Estimates for ideal, clean interfaces

| Crystal | Theory | Remark | Result |
|---|---|---|---|
| FePt(101) (P4/mmm)/HgIn(10-14) (R-3m) junction | ML-estimated r2SCAN+rVV10 | - | work per unit area to separate the interface into two free surfaces 2.24 J m⁻² |
| Sr(001) on a V2C(110) substrate | ML-estimated r2SCAN+rVV10 | this method has passed no lab check, and failed one on pairs that react | reversible work per unit area to separate the interface into two free surfaces 2.01 J m⁻² |
| YSi2(10-10) (P6/mmm)/HfSiS(001) (P4/nmm) junction | ML-estimated r2SCAN+rVV10 | - | work per unit area to separate the interface into two free surfaces 0.43 J m⁻² |
| Ti9Se2(010) (Pbam)/NbGe2(10-10) (P6_222) junction | ML-estimated r2SCAN+rVV10 | - | work per unit area to separate the interface into two free surfaces 2.62 J m⁻² |
| MoSi2(101) (I4/mmm)/TaTe4(100) (P4/mcc) junction | ML-estimated r2SCAN+rVV10 | - | work per unit area to separate the interface into two free surfaces 1.02 J m⁻² |
| Fm-3m MgO(100) on Pnma SrSnO3(010) | ML-estimated r2SCAN+rVV10 | - | work per unit area to separate the interface into two free surfaces 2.17 J m⁻² |
| Pm-3m ScRh3(111) on R-3c IrF3(0001) | ML-estimated r2SCAN+rVV10 | this method failed a lab check: work of separation | work per unit area to separate the interface into two free surfaces 3.33 J m⁻² |
| Ra(100) (Im-3m)/HoMg(100) (Pm-3m) junction | ML-estimated r2SCAN+rVV10 | - | work per unit area to separate the interface into two free surfaces 1.06 J m⁻² |
| P63/mmc SrIn2P2(10-10) on I-42d CuInSe2(110) | ML-estimated r2SCAN+rVV10 | - | work per unit area to separate the interface into two free surfaces 0.53 J m⁻² |
| CuAl(11-2) (C2/m)/BaBiO3(111) (C2/m) junction | ML-estimated r2SCAN+rVV10 | this method failed a lab check: work of separation | work per unit area to separate the interface into two free surfaces 2.84 J m⁻² |
| I-4 Zr3Te(101) on I4/mmm Ba2ZnN2(110) | ML-estimated r2SCAN+rVV10 | this method failed a lab check: work of separation | work per unit area to separate the interface into two free surfaces 1.72 J m⁻² |
| HfRu(111) (Pm-3m)/ScRh3(110) (Pm-3m) junction | ML-estimated r2SCAN+rVV10 | - | work per unit area to separate the interface into two free surfaces 5.06 J m⁻² |
| Ta(110) (Im-3m)/CaMg2Sb2(0001) (P-3m1) junction | ML-estimated r2SCAN+rVV10 | this method failed a lab check: work of separation | work per unit area to separate the interface into two free surfaces 1.62 J m⁻² |
| La(001) on LaScO3(001) (orthorhombic perovskite structure) | ML-estimated r2SCAN+rVV10 | this method failed a lab check: a work of adhesion's change between two substrates | reversible work per unit area to separate the interface into two free surfaces 1.4 J m⁻² |
| Fm-3m Ir(111) on I4/mmm Pt2Si(101) | ML-estimated r2SCAN+rVV10 | - | work per unit area to separate the interface into two free surfaces 3.42 J m⁻² |
| Cu(110) (Fm-3m)/Cr2O3(01-12) (R-3c) junction | ML-estimated r2SCAN+rVV10 | this method failed a lab check: work of separation | work per unit area to separate the interface into two free surfaces 1.66 J m⁻² |